Machine-learning estimates, not calculations

m-HfO2, V_O–N_i by ML-estimated HSE06 => E_bind ((V_O-N_i) (q = +3) formed from V_O (q = +2) + N_i (q = +1), positive = bound) 0.49 eV
β-Si3N4 (P63/m), Se on N's site next to a vacancy of Si by surrogate HSE06 => E_bind ((Se_N-V_Si) (q = -3) formed from Se_N (q = +1) + V_Si (q = -4), positive = bound) 4.54 eV